Neural-network predictions for materials that may not exist (not first-principles results):

According to ML-r²SCAN, LiCu3Zr2O6 (lithium copper zirconium oxide) in P63/mcm has a B0 of 118 GPa. According to ML-r2SCAN+U, Cu13La2Li3O32Zn14 in C2/m has a B0 of 144 GPa. According to ML-r²SCAN, Rh2ZnGe (rhodium zinc germanide) in Amm2 has a B0 of 195 GPa. At the ML-r²SCAN level, Th3Mg6Sb8 in R-3m shows a B0 of 48.2 GPa.